# Machine-learning estimates for possibly hypothetical materials

Formula & Symmetry & Theory & Result \\
\hline
Ti3Pt on ZnO(0001) & - & ML-DFT-r2SCAN & interfacial energy γ -4.40 J m⁻² \\
VZn3SnMoN6 & Pmn2_1 & ML-DFT-HSE06 & estimated energy gap 0.45 eV \\